{"compound": "C₅H₈BF₃N₂", "space_group": "P2₁/m", "method": "ML-r2SCAN+rVV10", "electron band mass [m0]": 3.5}